Crystal & Symmetry & Method & Remark & Predicted band gap [eV] \\
\hline
Cl$_{12}$Fr$_{3}$La$_{2}$Pr & C2/m, no. 12 & ML-HSE06 hybrid DFT & 4f levels left out & 5.83 \\
Ba6Sr2Mg & C2/m & ML-HSE06 hybrid DFT & - & 0.00 \\
CaMg5Se6 & C2/m & ML-HSE06 hybrid DFT & - & 3.05 \\
AgAlGeO$_{4}$ & R3c, no. 161 & ML-HSE06 hybrid DFT & - & 3.89 \\
MnBrCl & Cm & ML-HSE06 hybrid DFT & - & 4.53 \\
AuBaO$_{2}$ & C2/m, no. 12 & ML-HSE06 hybrid DFT & - & 2.72 \\
LuO$_{3}$V & R$\bar{3}$, no. 148 & ML-GW (G₀W₀@r²SCAN) & - & 1.61 \\
Ag$_{2}$F$_{6}$GaLi & P2$_{1}$/c, no. 14 & ML-HSE06 hybrid DFT & - & 4.12 \\